Read every value below as a machine-learned estimate of what the stated method would give, not as a calculation or measurement. Some random noise has been added.

At the estimated r2SCAN+rVV10 level, the separation energy per unit area (after relaxation, impurity kept on the side that minimizes the energy) for the NiAl(110)-on-MoC(10-10) (tungsten carbide structure) interface carrying 1.1e15 atoms/cm² of Cl (remark: this method has passed no lab check, and failed one on pairs that react) is 0.41 J/m².
In this work, the segregation energy (energy change on moving the dopant from inside the semiconductor to its most stable interface site) for the PtSi (MnP type)/Ge(111) interface with a single Cu interstitial (remark: an idealized interface) at the estimated r2SCAN level is about -1.2 eV.
[estimated r2SCAN] The interface segregation energy (referenced to the dopant inside the semiconductor, negative if the best interface site attracts it) for an extra Ti atom between lattice sites located at the Si(001)/Ti (hcp) boundary (remark: an idealized interface) is -2.0 eV.
This section concerns SiGe (F-43m) containing Bi substituting for Ge and In occupying one Si site as nearest neighbours, whose pair stabilization energy (energy saved by combining two neutral defects into a neutral complex) in estimated HSE06 is about 1.53 eV.
Estimated r2SCAN puts the work of separation after relaxation for the Nb(110)/polar orthorhombic hafnia-type HfO2(210) boundary decorated with H at 8.8 atoms per nm² (remark: not checked against measurements) at 1.2 J/m2.
The pair binding energy (energy of the isolated neutral defects minus that of the neutral pair) that estimated HSE06 assigns to the 1NN complex of the Al interstitial with a single Zn interstitial in SiGe is about 1.06 eV.
The estimated HSE06 functional places the neutral complex binding energy for the defect formed when a single Si vacancy captures a single Ag interstitial in SiGe, ordered as zinc blende (the real alloy is random) at 3.18 eV.
The entry for the Mg(0001)/V-ended A15-type V3Si(001) boundary decorated with 5.5 C atoms per square nanometre (remark: not checked against measurements) records the estimated r2SCAN relaxed adhesion energy (work per area to split the interface, minimized over which surface keeps the impurity) as 2.0 J/m².
When the nearest-neighbour pair of an extra W atom between lattice sites and the Cl_i defect in BAs (F-43m) is treated with estimated HSE06, the pair stabilization energy (energy saved by combining two neutral defects into a neutral complex) is 0.86 eV.
Turning to a vacancy whose nearest neighbours include two Zn in silicon with the Cr interstitial attached (remark: all defects neutral), the estimated HSE06 interstitial-to-cluster binding energy amounts to about 2.58 eV.
Estimated r2SCAN predicts the separation energy per unit area (after relaxation, impurity kept on the side that minimizes the energy) for Cd(0001) bonded to rhenium diboride-type ReB2(10-10) with H at 0.46 monolayer coverage in between (remark: not checked against measurements) to be 1.30 J/m2.
Property: pair binding energy; system: the nearest-neighbour configuration of the Au interstitial and the N interstitial in germanium (remark: all defects neutral); estimated HSE06 value: 1.50 eV.
In the case of Si (Fd-3m) containing one Ni atom in an interstitial position attached to the vacancy-dopant cluster Ga4V, the interstitial detachment energy (cost of moving the added interstitial far from the cluster, all species neutral) from estimated HSE06 is 1.84 eV.
Question: For the TiN(001)/zinc blende-type SiC(110) boundary decorated with Ti at a coverage of 1/3 ML (remark: this method failed its lab check), what is the relaxed work of separation (impurity left on the energetically preferred surface) in estimated r2SCAN+rVV10? Answer: 2.9 J/m².
